Every entry in this file is a machine-learned estimate of what the listed functional would return, not a calculated or measured result. Some random noise has been added.

Result for the Pt_i defect and one Pt atom in place of a host Si atom side by side in SiGe, ML-predicted HSE06 level, neutral-state binding energy: 1.3 eV.
Method: ML-predicted r2SCAN; property: interface segregation energy (referenced to the dopant inside the semiconductor, negative if the best interface site attracts it); structure: substitutional B at the buried interface of Nb3Ge-covered Ge(111) (remark: an idealized interface); value: -1.2 eV.
Our ML-predicted HSE06 estimate of the neutral-state binding energy for Ag on the W sublattice paired with the Pt_i defect at nearest-neighbour distance in bulk 2H-WSe2 is 2.9 eV.
Turning to one N atom in an interstitial position at the plane of contact between TiB2 and Si(111) (remark: an idealized interface), the ML-predicted r2SCAN bulk-to-interface segregation energy amounts to -2.2 eV.
In the case of Ga on the Si sublattice and Ga substituting for Si on neighbouring sites in SiGe, ordered as zinc blende (the real alloy is random), the neutral-state binding energy from ML-predicted HSE06 is 0.27 eV.
For MgO(110) (rock salt structure) coated with Rh(111), with N impurities at 4.0e14 cm⁻² at the boundary (remark: this method failed a lab check: a work of adhesion's change between two substrates), ML-predicted r2SCAN+rVV10 gives the relaxed work of adhesion as about 1.86 J/m2.
ML-predicted HSE06 | one H atom in an interstitial position bound to a vacancy with three Ga on neighbouring lattice sites in silicon | sequential binding energy (energy with which the preformed neutral cluster holds one further neutral interstitial) | 2.3 eV
